Surrogate-model predictions

{"compound": "P63/mmc Ru(0001) on Imma MgB7(011)", "method": "surrogate r2SCAN+rVV10", "remark": "this method failed a lab check: work of separation", "work of separation (WoS) [J/m^2]": 4.02}
{"compound": "I41md NbP(101) on Pnnm CuSe2(101)", "method": "surrogate r2SCAN+rVV10", "work of separation (WoS) [J/m^2]": 2.39}
{"compound": "Fm-3m cadmium fluoride (111)/Fm-3m rubidium telluride (111) interface", "method": "surrogate r2SCAN+rVV10", "work of separation (WoS) [J/m^2]": 0.26}
{"compound": "P4/mmm CoPt(001)/Fm-3m PaAs(100) interface", "method": "surrogate r2SCAN+rVV10", "work of separation (WoS) [J/m^2]": 4.51}
{"compound": "Im-3m niobium(100)/P-3m1 hafnium diselenide (0001) interface", "method": "surrogate r2SCAN+rVV10", "remark": "this method failed a lab check: work of separation", "work of separation (WoS) [J/m^2]": 1.8}
{"compound": "Fm-3m cobalt disilicide (111)/Fm-3m copper(100) interface", "method": "surrogate r2SCAN+rVV10", "work of separation (WoS) [J/m^2]": 3.03}
{"compound": "P6_422 tantalum disilicide (0001)/Fm-3m PaAs(100) interface", "method": "surrogate r2SCAN+rVV10", "work of separation (WoS) [J/m^2]": 2.99}
{"compound": "P2_1/m zirconium triselenide (001)/Cc Cu2SiSe3(010) interface", "method": "surrogate r2SCAN+rVV10", "work of separation (WoS) [J/m^2]": 0.34}
{"compound": "P-6m2 tungsten mononitride (0001)/Fd-3m LaPt2(111) interface", "method": "surrogate r2SCAN+rVV10", "work of separation (WoS) [J/m^2]": 4.86}
{"compound": "I4/mcm cobalt distannide (110)/Fm-3m calcium telluride (100) interface", "method": "surrogate r2SCAN+rVV10", "remark": "this method failed a lab check: work of separation", "work of separation (WoS) [J/m^2]": 0.59}
{"compound": "P-3m1 samarium oxysulfide (01-11)/R3c bismuth ferrite (11-20) interface", "method": "surrogate r2SCAN+rVV10", "work of separation (WoS) [J/m^2]": 1.44}
{"compound": "Fm-3m platinum(100)/P6_3/mmc thulium(0001) interface", "method": "surrogate r2SCAN+rVV10", "work of separation (WoS) [J/m^2]": 5.77}
{"compound": "Im-3m tantalum(110)/R-3c LaCuO3(10-14) interface", "method": "surrogate r2SCAN+rVV10", "work of separation (WoS) [J/m^2]": 6.2}
{"compound": "P6/mmm LaZn5(0001)/Imm2 copper germanium telluride (121) interface", "method": "surrogate r2SCAN+rVV10", "work of separation (WoS) [J/m^2]": 1.64}
{"compound": "P6_3/mmc technetium(0001)/P4/nmm lanthanum copper oxyselenide (101) interface", "method": "surrogate r2SCAN+rVV10", "remark": "this method failed a lab check: work of separation", "work of separation (WoS) [J/m^2]": 2}
{"compound": "I4_1/amd dimolybdenum nitride (100)/R-3m thallium antimony telluride (0001) interface", "method": "surrogate r2SCAN+rVV10", "remark": "this method failed a lab check: work of separation", "work of separation (WoS) [J/m^2]": 0.86}
{"compound": "P6_3/mmc ZrNi3(0001)/Pnnm copper diselenide (101) interface", "method": "surrogate r2SCAN+rVV10", "work of separation (WoS) [J/m^2]": 2.74}
{"compound": "Fd-3m MgCu2(100)/P4_132 Ta3Al2C(100) interface", "method": "surrogate r2SCAN+rVV10", "work of separation (WoS) [J/m^2]": 3.59}
{"compound": "Pm-3m cobalt aluminide (110)/Pa-3 platinum diphosphide (110) interface", "method": "surrogate r2SCAN+rVV10", "remark": "this method failed a lab check: work of separation", "work of separation (WoS) [J/m^2]": 3.17}
{"compound": "P6_3/mmc ruthenium(10-10)/P4_2/mnm titanium dioxide (100) interface", "method": "surrogate r2SCAN+rVV10", "remark": "this method failed a lab check: work of separation", "work of separation (WoS) [J/m^2]": 1.37}
{"compound": "I4/mmm NbPd3(101)/I-42m Cu2CdGeTe4(110) interface", "method": "surrogate r2SCAN+rVV10", "remark": "this method failed a lab check: work of separation", "work of separation (WoS) [J/m^2]": 3.11}
{"compound": "Fm-3m silver(110)/Fm-3m potassium hexachlorostannate (111) interface", "method": "surrogate r2SCAN+rVV10", "remark": "this method failed a lab check: work of separation", "work of separation (WoS) [J/m^2]": 0.53}
{"compound": "P6/mmm LaCu2(10-11)/Fm-3m aluminum(111) interface", "method": "surrogate r2SCAN+rVV10", "work of separation (WoS) [J/m^2]": 2.25}
{"compound": "Fm-3m HfB12(110) on R-3c NdAlO3(10-14)", "method": "surrogate r2SCAN+rVV10", "remark": "this method failed a lab check: work of separation", "work of separation (WoS) [J/m^2]": 2.66}
{"compound": "Aem2 Ta3S2(010) on Fd-3m ZrW2(100)", "method": "surrogate r2SCAN+rVV10", "work of separation (WoS) [J/m^2]": 2.25}
{"compound": "I41md NbAs(001) on Pm-3m ScPt3(100)", "method": "surrogate r2SCAN+rVV10", "work of separation (WoS) [J/m^2]": 4.42}
{"compound": "P6_222 niobium digermanide (0001)/P4/mmm PdHg(110) interface", "method": "surrogate r2SCAN+rVV10", "work of separation (WoS) [J/m^2]": 2.37}
{"compound": "Cmce cobalt digermanide (110)/F-43m gallium antimonide (110) interface", "method": "surrogate r2SCAN+rVV10", "remark": "this method failed a lab check: work of separation", "work of separation (WoS) [J/m^2]": 1.4}
{"compound": "Fd-3m ScNi2(111)/Im-3m tungsten(110) interface", "method": "surrogate r2SCAN+rVV10", "work of separation (WoS) [J/m^2]": 4.98}
{"compound": "I4/mmm TiGa3(112)/I4/mmm molybdenum disilicide (001) interface", "method": "surrogate r2SCAN+rVV10", "work of separation (WoS) [J/m^2]": 2.69}
{"compound": "P6/mmm AlB2(0001) on R-3m Sr3P2O8(0001)", "method": "surrogate r2SCAN+rVV10", "remark": "this method failed a lab check: work of separation", "work of separation (WoS) [J/m^2]": 0.47}
{"compound": "F-43m LiAlGe(110)/Pnma lanthanum scandate (001) interface", "method": "surrogate r2SCAN+rVV10", "work of separation (WoS) [J/m^2]": 1.89}